To the reader: each result here is what a machine-learned model estimates the named functional would give, not a calculation or measurement. Some random noise has been added.

With ML-estimated HSE06, the defect-defect binding energy for substitutional Na and the O-on-Ge substitution in adjacent positions in the germanium lattice (remark: all defects neutral) is 2.83 eV.
Turning to one O atom in an interstitial position adjacent to a single Re atom replacing N in orthorhombic Si2N2O, the ML-estimated HSE06 binding energy (energy released when two neutral defects form a neutral pair) amounts to 2.49 eV.
Density functional theory with ML-estimated HSE06 puts the defect-pair binding energy (all species neutral, positive for attraction) for Ti at an interstitial site directly beside one H atom in place of a host O atom in ZnO (P63mc) at 1.1 eV.
Going by ML-estimated HSE06, the sequential binding energy (energy with which the preformed neutral cluster holds one further neutral interstitial) for a dopant-vacancy complex of composition BeV in germanium with Cl at an interstitial site attached should be 3.4 eV.
In ML-estimated r2SCAN+rVV10, the work of separation associated with Ni(111) on X2 oxyorthosilicate-type Y2SiO5(-111) with Zr at 0.38 monolayer coverage trapped beneath the film (remark: this method failed a lab check: a work of adhesion's change between two substrates) is about 2.0 J/m².
The ML-estimated r2SCAN functional places the relaxed work of separation for Re(0001) on Hf-ended SrHfO3(010) (orthorhombic perovskite structure) with an amount of H equivalent to 0.80 ML trapped beneath the film (remark: not checked against measurements) at 0.29 J/m².
With exchange and correlation described by ML-estimated r2SCAN+rVV10, the film-substrate work of separation (including relaxation, with the impurity remaining on the surface where it is more stable) for the Ga(010)/Sr-ended SrVO3(001) (cubic perovskite structure) junction incorporating 2.7 atoms/nm² of Cl (remark: this method has passed no lab check, and failed one on pairs that react) is 0.69 J/m².
Within ML-estimated r2SCAN, the work of separation for the Os(0001)/corundum-type Al2O3(0001) interface with an amount of B equivalent to 3/4 ML (remark: not checked against measurements) comes to about 1.0 J/m2.
The short answer is that the ML-estimated HSE06 neutral-pair binding energy (positive when the pair is more stable than its separate neutral parts) for a single W interstitial adjacent to Ta at an interstitial site in tetragonal SrTiO3 is 1.84 eV.
Turning to the Mo interstitial trapped by the MgV complex in Si (remark: all defects neutral), the ML-estimated HSE06 incremental interstitial binding energy amounts to 2.77 eV.
Checked the ML-estimated r2SCAN+rVV10 work of separation after relaxation for the Au(001)/lithium metasilicate-type Li2SiO3(100) stack with an amount of B equivalent to 1/3 ML between the layers (remark: this method failed a lab check: a work of adhesion's change between two substrates) and got 0.48 J/m².
Question: For Bi occupying one Ge site paired with interstitial Mo at nearest-neighbour distance in Ge (Fd-3m) (remark: all defects neutral), what is the defect-pair binding energy in ML-estimated HSE06? Answer: 0.8 eV.
ML-estimated r2SCAN puts the relaxed work of separation (impurity left on the energetically preferred surface) for an overlayer of Sb(0001) on Ta2C(01-11) (anti-CdI2 structure) with Zr at a dose of 1.4e15 cm^-2 at the buried interface (remark: not checked against measurements) at 2.9 J/m².
In this work, the interface segregation energy (lowest-energy interface site minus semiconductor bulk site) for one Bi atom in place of a host Si atom where GdSi2 meets Si(001) (remark: an idealized interface) at the ML-estimated r2SCAN level is -1.66 eV.
For a single Nb interstitial at the Ge(110) face beneath a layer of PtSi (MnP type) (remark: an idealized interface), the ML-estimated r2SCAN minimum segregation energy (interface minus semiconductor interior, at the most favourable site) is about -2.3 eV.
Going by ML-estimated HSE06, the neutral-pair binding energy for an extra N atom between lattice sites and substitutional Ti on the Ga site in adjacent positions in the Ga2O3 lattice should be 2.8 eV.
We consider a substitutional S atom at the interface of NbCr2 on Si(001) (remark: an idealized interface), for which the ML-estimated r2SCAN segregation energy is -2.91 eV.
Applied to a layer of Al3Sc(111) on a substrate of VSi-ended V3Si(001) (A15 structure) with 1/2 ML of Cl sandwiched between them (remark: not checked against measurements), ML-estimated r2SCAN gives the impurity-modified work of separation as 0.30 J/m².
